Estimates for ideal, clean interfaces

Formula	Method	Work of separation [J/m²]
Fm-3m silver(110)/Fdd2 Y3Ge5(010) stack	ML-r2SCAN+rVV10	1.68